Estimates for ideal, clean interfaces

{"formula": "CoSn(0001) [P6/mmm] with a TiIr3(111) [Pm-3m] overlayer", "xc": "ML-predicted r2SCAN+rVV10", "work of separation [J/m²]": 5.1}
{"formula": "BaAu2P4(001) [Fddd] with a ZrSiS(001) [P4/nmm] overlayer", "xc": "ML-predicted r2SCAN+rVV10", "remark": "this method failed a lab check: work of separation", "work of separation [J/m²]": 0.5}
{"formula": "AlAsO4(0001) [P3121] with a WSe2(0001) [P63/mmc] overlayer", "xc": "ML-predicted r2SCAN+rVV10", "work of separation [J/m²]": 0.3}
{"formula": "SrSe(100) [Fm-3m] with a TaN(10-10) [P-6m2] overlayer", "xc": "ML-predicted r2SCAN+rVV10", "remark": "this method failed a lab check: work of separation", "work of separation [J/m²]": 0.6}